- monoclinic Mg₄Cu₈SnGe₃Se₄S₁₂ (Cm), Ag interstitial defect: ML-r2SCAN, against HSE06's band edges defect's deepest level, from the nearer band edge 0.33 eV
- trigonal BaMnZn₄Te₅Se₃ (P3m1): ML-r2SCAN largest clamped film e31f 0.16 C/m²
- TlMnO (C2/c): ML-r2SCAN+U estimated least direct gap 0.9 eV
- orthorhombic BaSrC₂O₆ (Amm2): ML-r2SCAN widest phonon gap 334 cm-1
- orthorhombic NpAuIn₄ (Cmcm): ML-r2SCAN interband ε2 (0.5 eV) 88
- rhombohedral Au₂SbBa (R-3m): ML-r2SCAN interband ε2 (0.75 eV) 15
- orthorhombic K₂ReO₂F₄ (Cmc2₁): ML-r2SCAN distance to the next valence band of its spin 0.40 eV
- Ca4CuIn (C2/c): ML-r2SCAN mean interband ε2 from 800 to 2500 nm 36